Machine-learning estimates, not calculations

{"formula": "sinoite (Si₂N₂O)", "case": "Se-on-O substitution neighboring the N vacancy", "xc": "estimated DFT-HSE06", "E_bind for neutral pair from neutral constituents (> 0 is attractive) [eV]": 0.95}
{"formula": "beta-Si₃N₄", "sg": "#176", "case": "Na interstitial neighboring an O interstitial", "xc": "estimated DFT-HSE06", "E_bind for Naᵢ⁺ + Oᵢ²⁻ → (Naᵢ-Oᵢ)⁻ (> 0 is attractive) [eV]": 2.04}
{"formula": "bixbyite In2O3", "sg": "Ia-3", "case": "Ta on In's site next to W on In's site", "xc": "ML-DFT-HSE06", "remark": "shallow levels aren't counted", "(3+/4+) level relative to the valence band maximum [eV]": 2.31}
{"formula": "monoclinic Ga₂O₃", "case": "As-on-O substitution neighboring a Na-on-Ga substitution", "xc": "surrogate DFT-HSE06", "E_bind for neutral pair from neutral constituents (> 0 is attractive) [eV]": 3.72}
{"formula": "hafnon (HfSiO₄)", "case": "Cl-on-O substitution neighboring a Cl-on-O substitution", "xc": "ML-predicted DFT-HSE06", "remark": "shallow levels aren't counted", "(0/2+) level's depth below the conduction band minimum [eV]": 1.78}
{"formula": "Si-I", "case": "C interstitial neighboring a vanadium interstitial", "xc": "ML-DFT-HSE06", "remark": "shallow levels aren't counted", "(0/+) level relative to the valence band maximum [eV]": 0.77}
{"formula": "4H-SiC", "case": "Mg-on-C substitution neighboring a Fe interstitial", "xc": "ML-predicted DFT-HSE06", "remark": "shallow levels aren't counted", "(-/0) level relative to the valence band maximum [eV]": 2.04}
{"formula": "baddeleyite (ZrO₂)", "case": "In-on-Zr substitution neighboring a Si-on-Zr substitution", "xc": "ML-predicted DFT-HSE06", "remark": "shallow levels aren't counted", "(3-/2-) level relative to the valence band maximum [eV]": 5.05}
{"formula": "α-quartz GeO₂", "case": "Cd-on-Ge substitution neighboring the Ge vacancy", "xc": "ML-DFT-HSE06", "remark": "shallow levels aren't counted", "(6-/4-) level relative to the valence band maximum [eV]": 5.43}
{"formula": "CuAu-I ordered In₀.₅Ga₀.₅As", "sg": "#115", "case": "Ca-on-In substitution neighboring an Y-on-In substitution, an ordered alloy", "xc": "ML-DFT-HSE06", "E_bind for Ca_{In}⁻ + Y_{In}⁰ → (Ca_{In}-Y_{In})⁻ (> 0 is attractive) [eV]": -0.05}
{"formula": "bulk 2H-WS₂", "case": "Siᵢ migration, q=+4", "xc": "ML-predicted DFT-HSE06", "migration barrier [eV]": 1.59}
{"formula": "α-Al₂O₃", "sg": "#167", "case": "Si-on-O substitution neighboring a Cu interstitial", "xc": "ML-DFT-HSE06", "remark": "shallow levels aren't counted", "(2+/3+) level relative to the valence band maximum [eV]": 2.53}
{"formula": "diamond (C)", "case": "substitutional In dopant neighboring a H interstitial", "xc": "surrogate DFT-HSE06", "E_bind for In_{C}⁰ + Hᵢ⁺ → (In_{C}-Hᵢ)⁺ (> 0 is attractive) [eV]": 1.98}
{"formula": "ordered zinc blende Si₀.₅Ge₀.₅", "case": "interstitial vanadium diffusion, q=+1", "xc": "ML-DFT-HSE06", "migration barrier [eV]": 1.11}
{"formula": "hexagonal La2O3", "sg": "P-3m1", "case": "Cd on La's site next to interstitial Mn", "xc": "estimated DFT-HSE06", "E_bind for E_F at midgap (> 0 is attractive) [eV]": 1.09}
{"formula": "monoclinic HfO₂", "case": "Be interstitial neighboring a native Hf interstitial", "xc": "surrogate DFT-HSE06", "remark": "shallow levels aren't counted", "(4+/6+) level's depth below the conduction band minimum [eV]": 2.63}
{"formula": "zinc blende CdTe", "case": "Ca-on-Cd substitution neighboring a Na interstitial", "xc": "ML-DFT-HSE06", "E_bind for Ca_{Cd}⁰ + Naᵢ⁺ → (Ca_{Cd}-Naᵢ)⁺ (> 0 is attractive) [eV]": 0.09}
{"formula": "zinc blende ZnSe", "sg": "#216", "case": "Ti-on-Zn substitution neighboring a Fe interstitial", "xc": "ML-DFT-HSE06", "E_bind for Ti_{Zn}⁰ + Feᵢ⁺ → (Ti_{Zn}-Feᵢ)⁺ (> 0 is attractive) [eV]": 0.36}
{"formula": "wurtzite ZnO", "sg": "#186", "case": "C-on-O substitution neighboring a Li-on-Zn substitution", "xc": "ML-predicted DFT-HSE06", "remark": "shallow levels aren't counted", "(4+/5+) level relative to the valence band maximum [eV]": 0.45}
{"formula": "InGaZnO₄", "sg": "#10", "case": "K-on-Zn substitution neighboring a P-on-O substitution, an ordered alloy", "xc": "ML-DFT-HSE06", "E_bind for K_{Zn}⁻ + P_{O}³⁺ → (K_{Zn}-P_{O})²⁺ (> 0 is attractive) [eV]": 2.03}
{"formula": "α-quartz SiO2", "sg": "P3221", "case": "Cd on Si's site next to interstitial C", "xc": "estimated DFT-HSE06", "remark": "shallow levels aren't counted", "(+/2+) level relative to the valence band maximum [eV]": 0.29}
{"formula": "alpha-SnO", "sg": "#129", "case": "C-on-O substitution neighboring a Cr interstitial", "xc": "surrogate DFT-HSE06", "E_bind for C_{O}⁰ + Crᵢ³⁺ → (C_{O}-Crᵢ)³⁺ (> 0 is attractive) [eV]": 0.89}
{"formula": "zinc blende GaAs", "case": "Hfᵢ migration, q=+2", "xc": "ML-predicted DFT-HSE06", "migration barrier [eV]": 1.76}
{"formula": "zinc-blende AlAs", "sg": "F-43m", "case": "Cu on Al's site next to N on As's site", "xc": "estimated DFT-HSE06", "remark": "shallow levels aren't counted", "(-/0) level relative to the valence band maximum [eV]": 0.31}
{"formula": "ceria (CeO₂)", "sg": "#225", "case": "Te-on-O substitution neighboring a Zr-on-Ce substitution", "xc": "surrogate DFT-HSE06", "remark": "shallow levels aren't counted", "(6+/8+) level relative to the valence band maximum [eV]": 0.42}
{"formula": "wurtzite BeO", "case": "O vacancy neighboring a Fe interstitial", "xc": "ML-DFT-HSE06", "E_bind for V_{O}²⁻ + Feᵢ⁻ → (V_{O}-Feᵢ)³⁻ (> 0 is attractive) [eV]": 3.46}
{"formula": "HfZrO4", "sg": "Pc", "case": "Ag on Hf's site next to La on Zr's site, an ordered alloy", "xc": "ML-predicted DFT-HSE06", "E_bind for Ag_{Hf}⁰ + La_{Zr}⁻ → (Ag_{Hf}-La_{Zr})⁻ (> 0 is attractive) [eV]": 0.8}
{"formula": "2H-MoS₂", "sg": "#194", "case": "Cl-on-S substitution neighboring an Y-on-Mo substitution", "xc": "ML-DFT-HSE06", "remark": "shallow levels aren't counted", "(-/0) level relative to the valence band maximum [eV]": 0.25}
{"formula": "rhombohedral LaAlO₃", "sg": "#167", "case": "Sn-on-Al substitution neighboring a Fe interstitial", "xc": "surrogate DFT-HSE06", "E_bind for Sn_{Al}⁺ + Feᵢ⁺ → (Sn_{Al}-Feᵢ)²⁺ (> 0 is attractive) [eV]": -0.11}
{"formula": "tetragonal rutile SnO₂", "case": "Sc-on-Sn substitution neighboring a Cu interstitial", "xc": "ML-DFT-HSE06", "remark": "shallow levels aren't counted", "(+/2+) level relative to the valence band maximum [eV]": 0.64}
{"formula": "MgO", "sg": "Fm-3m", "case": "Cd on Mg's site next to interstitial N", "xc": "ML-estimated DFT-HSE06", "E_bind for Cd_{Mg}⁰ + Nᵢ⁺ → (Cd_{Mg}-Nᵢ)⁺ (> 0 is attractive) [eV]": 0.3}
{"formula": "hexagonal BN", "case": "Be-on-B substitution neighboring a Ti-on-B substitution", "xc": "surrogate DFT-HSE06", "E_bind for neutral pair from neutral constituents (> 0 is attractive) [eV]": 3.53}